Within ML-r²SCAN, Ca$_7$YSc$_4$Nb$_{16}$Ga$_{28}$ (I$\bar{4}$m2, tetragonal) is found to have a compression modulus of 102 GPa.
Within ML-r²SCAN, Ac$_2$MgAl$_2$O$_7$ (P$\bar{4}$2$_1$m, tetragonal) is found to have a compression modulus of 122 GPa.